Estimates, from a fitted model

Columns: ML-estimated band gap [electronvolts]; ML-estimated characteristic Debye temperature [K]; ML-estimated coefficient of thermal conductivity [W/(m K)]; ML-estimated volume per atom V₀ [Å³ per atom]
P6_3mc Zn0.87Pd0.0005O1.1295 = 3.0 419 12.9 11.6
Lu2SrSe4 = 2.3 222 1.75 26
Ta4Mg11O24 = 4.9 563 5.1 10.6
Rb3Sm1.96Eu0.04Br9 = 4.3 131 0.52 36
Hg3Se0.1S1.9Cl2 = 2.7 126 0.348 26
AgHoTe2 = 1.2 179 0.92 29
CoV4O11 = 1.5 444 2.41 12.7
Si2SeS2 = 2.8 210 4.87 25
CrSc2O6 = 2.4 505 5.2 11.7
BiTeF = 0.70 151 1.08 26
V2TiO7 = 2.3 435 3.94 15.2
Cs0.95Rb0.05Sb = 0.64 112 0.52 46
Cs0.9Rb0.1H = 4.1 138 1.17 32
Li2Si0.8Ge0.2TeO6 = 5.0 555 3.54 10.3
EuTe4GeCu2 = 1.0 183 1.36 28
Li1.57K0.43IrO3 = 0.32 368 3.33 10.5